{"compound": "Nb(110)/Ti-terminated tetragonal perovskite-structured PbTiO₃(100)", "method": "ML-r2SCAN+rVV10 with HSE06 band edges", "n-type Schottky barrier [eV]": 0.31}
{"compound": "Os(0001)/scheelite-structured BaWO₄(001)", "method": "ML-r2SCAN+rVV10 with HSE06 band edges", "n-type Schottky barrier [eV]": 2.21}